Estimates, from a fitted model

For each compound: ML-estimated lattice thermal conductivity [W/(m K)]; ML-estimated bulk modulus [GPa]; ML-estimated enthalpy of formation [eV atom⁻¹]; ML-estimated Debye θ [kelvin]; ML-estimated melting temperature T_m [K]
KRbO is 1.9, 30, -1.24, 220, 905
ReSO is 37, 190, -1.00, 420, 1766
Ge3NbSe6 is 1.5, 30, -0.49, 200, 998
HoRhAs is 3.1, 130, -1.19, 260, 1901
Ca0.98Cd0.2Mn3.8As12.08 is 2.3, 71, -0.32, 330, 1127
Na11Cd6Si12 is 1.1, 31, -0.07, 280, 861
Cu2Ga0.14Ge0.86Au3 is 0.77, 140, -0.02, 180, 949
LuNi0.87Co0.13Sb is 3.8, 100, -0.88, 310, 1689
Pr2BrO is 3.8, 57, -2.47, 230, 1645
TbCuN2 (space group No. 129) is 7.8, 150, -0.83, 390, 1594
Ir2Lu8Se is 2.6, 78, -0.81, 190, 1723
MgSnBi2 is 2.6, 41, -0.09, 150, 566
BaCa2Sb2 is 2.3, 30, -1.21, 210, 1675
YbCd2Bi2 is 1.6, 43, -0.39, 140, 878
BeAg2Te2 is 0.64, 50, -0.22, 160, 1096
NbAlOs2 is 11, 290, -0.53, 420, 2509